Surrogate-model predictions

cubic PmPo(100)/D022 NbGa3(101) junction by estimated r2SCAN+rVV10 => W_sep 1.6 J/m^2
trigonal MgBe2N2(0001)/rhombohedral B6As(01-12) junction by estimated r2SCAN+rVV10 => W_sep 2.1 J/m^2
hexagonal Ti2InN(0001)/tetragonal Zr3Si(100) junction by estimated r2SCAN+rVV10 => W_sep 3.7 J/m^2
Cmcm ScGe(001) on Fm-3m Cu(110) by estimated r2SCAN+rVV10 => W_sep 2.5 J/m^2
Os(0001) on top of Sr-ended orthorhombic perovskite-type SrHfO3(010) by estimated r2SCAN+rVV10 (remark: this method failed a lab check: a work of adhesion's change between two substrates) => W_sep 0.9 J/m^2
Ta(110) on top of B-ended CuAl2-type Ta2B(001) by estimated r2SCAN+rVV10 (remark: this method has passed no lab check, and failed one on pairs that react) => W_sep 5.4 J/m^2
Sn(100) on top of rock salt-type BaO(110) by estimated r2SCAN+rVV10 (remark: this method failed a lab check: a work of adhesion's change between two substrates) => W_sep 1 J/m^2
C15 HfMo2(111)/δ-NbN(100) junction by estimated r2SCAN+rVV10 => W_sep 3.5 J/m^2